# Learned estimates of DFT results for materials that may not exist

We ran ML-r2SCAN+rVV10 with HSE06 band edges on tetragonal HgCdTe₂(001) [zincblende (100)] covered by monoclinic SrBi₂O₄(100) and found that its ΔEv (SrBi₂O₄ relative to HgCdTe₂) is -1.17 eV.

When cubic ZnSe(110) covered by monoclinic MgV₂O₆(001) is calculated with ML-r2SCAN+rVV10 with HSE06 band edges, the ΔEv (MgV₂O₆ relative to ZnSe) is -2.26 eV.

When Pnma Sb2S3(100) on Pn-3m Cu2O(110) is calculated with ML-r2SCAN+rVV10 with HSE06 band edges, the ΔEv (Sb₂S₃ relative to Cu₂O) is -0.80 eV.

When orthorhombic PbCl₂(001) covered by tetragonal SrWO₄(001) is calculated with ML-r2SCAN+rVV10 with HSE06 band edges, the ΔEv (SrWO₄ relative to PbCl₂) is -0.86 eV.

When Fm-3m CaF2(110) on R-3m KPrO2(10-14) is calculated with ML-r2SCAN+rVV10 with HSE06 band edges (remark: 4f levels left out), the ΔEv (CaF₂ relative to KPrO₂) is -3.45 eV.

We ran ML-r2SCAN+rVV10 with HSE06 band edges on hexagonal BN(0001) covered by cubic BeTe(111)B, fit 2 and found that its ΔEv (BeTe relative to BN) is 2.44 eV.

We ran ML-r2SCAN+rVV10 with HSE06 band edges on hexagonal MoTe₂(0001) covered by trigonal MgAl₂C₂(0001) and found that its ΔEv (MgAl₂C₂ relative to MoTe₂) is 0.76 eV.

When monoclinic BiS₂(10-1) covered by rhombohedral Fe₂O₃(0001) is calculated with ML-r2SCAN+rVV10 with HSE06 band edges, the ΔEv (Fe₂O₃ relative to BiS₂) is -1.05 eV.

We ran ML-r2SCAN+rVV10 with HSE06 band edges on SiC(110) (F-43m) covered by tetragonal SrMoO₄(001) and found that its ΔEv (SrMoO₄ relative to SiC) is -3.07 eV.

When tetragonal Cu₂CdGeTe₄(001) covered by cubic RbMnF₃(100) is calculated with ML-r2SCAN+rVV10 with HSE06 band edges, the ΔEv (RbMnF₃ relative to Cu₂CdGeTe₄) is -1.60 eV.

We ran ML-r2SCAN+rVV10 with HSE06 band edges on hexagonal WS₂(0001) covered by cubic GaN(111)A and found that its ΔEv (GaN relative to WS₂) is -1.55 eV.

When rhombohedral NaHoS₂(10-14) covered by orthorhombic Cs₂S(100) is calculated with ML-r2SCAN+rVV10 with HSE06 band edges (remark: 4f levels left out), the ΔEv (Cs₂S relative to NaHoS₂) is 1.36 eV.

We ran ML-r2SCAN+rVV10 with HSE06 band edges on orthorhombic CsO(010) covered by hexagonal CdS(11-20) and found that its ΔEv (CdS relative to CsO) is -1.63 eV.

When orthorhombic AlGaN₂(100) [wurtzite (11-20)] covered by cubic Si(110), fit 2 is calculated with ML-r2SCAN+rVV10 with HSE06 band edges, the ΔEv (Si relative to AlGaN₂) is 2.27 eV.

We ran ML-r2SCAN+rVV10 with HSE06 band edges on Fddd SrN6(113) on Cmc21 SrBi2Ta2O9(100), fit 2 and found that its ΔEv (SrN₆ relative to SrBi₂Ta₂O₉) is 0.80 eV.

We ran ML-r2SCAN+rVV10 with HSE06 band edges on cubic GaAs(110) covered by GaSe(0001) (P-6m2) and found that its ΔEv (GaSe relative to GaAs) is -0.30 eV.